Output of a DFT surrogate:

ML-r²SCAN run on a-HfSiO₄/crystalline Si₃Lu interface (remark: a learned potential made the glass; this method failed a lab check) finished: effective work function = 4.00 eV
ML-DD-RSH-CAM run on NpBrClF (R3m, rhombohedral) finished: estimated band gap = 4.92 eV
ML-HSE06+SOC run on InAs₀.₅₆₂₅P₀.₄₃₇₅/AlAs₀.₅P₀.₅ grown on AlAs₀.₅₆₂₅P₀.₄₃₇₅(001) (remark: this method failed a lab check) finished: hole barrier from the first layer into the second = 0.93 eV
ML-r²SCAN run on Y₂Co₁₄B(110) slab (C222₁, orthorhombic) finished: surface energy = 2.11 J/m2
ML-r2SCAN+U run on Ge3CeF8 (P1) finished: estimated band gap = 1.50 eV
ML-r²SCAN run on Ti₅Bi(131) slab (Cmmm, orthorhombic) finished: adsorption energy of CO by r2SCAN = -3.47 eV
ML-r2SCAN with HSE06 band edges run on Mo₂C/Ge(111) contact (remark: this method failed a lab check) finished: electron barrier = 0.58 eV
ML-HSE06+SOC run on GaSb/Al0.8125Ga0.1875Sb on InP(001) (remark: this method failed a lab check) finished: electron barrier from the first layer into the second = -0.07 eV
ML-r²SCAN run on HfNi2Ga on CdSe(000-1) finished: interface energy = -0.11 J/m²
ML-r2SCAN+rVV10 with HSE06 band edges run on I4/mmm Ba2ZnN2(001) on P-43m Cu3TaTe4(110) finished: valence offset (film less substrate) = 0.77 eV
ML-r2SCAN+rVV10 run on SrAuGa (F4̄3m, cubic) finished: estimated band gap = 0.00 eV
ML-r2SCAN with hybrid band edges run on 4H-SiC–a-SiO₁.₄₅N₀.₃₆ interface (remark: a learned potential made the glass; this method failed a lab check) finished: electron barrier = 2.70 eV